Pbca HfO2(001) on R-3m YOF(0001) / ML-r2SCAN+rVV10 (remark: this method failed a lab check) / work of separation per unit area 1.4 J m-2
Pm(0001) covered by NiMnSb(110) / ML-r2SCAN+rVV10 (remark: this method failed a lab check) / work of separation per unit area 2.7 J m-2
CoGe2(110) covered by PrOCl(001) / ML-r2SCAN+rVV10 (remark: this method failed a lab check) / work of separation per unit area 0.4 J m-2
P63mc AlN(0001)A on P-3m1 La2O3(0001) / ML-r2SCAN+rVV10 (remark: this method failed a lab check) / work of separation per unit area 2.9 J m-2
Ca2Nb2O7(110) covered by LaOBr(001) / ML-r2SCAN+rVV10 (remark: this method failed a lab check) / work of separation per unit area 0.3 J m-2
F-43m CdS(110) on Cmcm Sr3Sn2O7(100) / ML-r2SCAN+rVV10 (remark: this method failed a lab check) / work of separation per unit area 0.7 J m-2
PdCoO2(01-15) covered by MgCN2(11-20) / ML-r2SCAN+rVV10 (remark: this method failed a lab check) / work of separation per unit area 1.4 J m-2
Fd-3m NdMg2(111) on P63mc AlN(0001)A / ML-r2SCAN+rVV10 (remark: this method failed a lab check) / work of separation per unit area 3.0 J m-2